Sr4AsSe2Cl (I4/mmm, tetragonal) by ML-r²SCAN+rVV10 → estimated E_gap 1.53 eV
LuHfTaN4 (P21) by ML-hybrid DFT (HSE06) → high-frequency dielectric constant ε∞ 8.7
Ca2PbO4 (calcium orthoplumbate) (Pbam, orthorhombic), (111) slab by an ML model of the study of adsorption in HSE06+D4 (starting from r²SCAN's structures) → adsorption energy ΔE_H calculated with HSE06+D4 -1.40 eV
Si16H18AuCl2NO2 (P-1, triclinic) by ML-r²SCAN+rVV10 → enthalpy of formation -0.29 eV/atom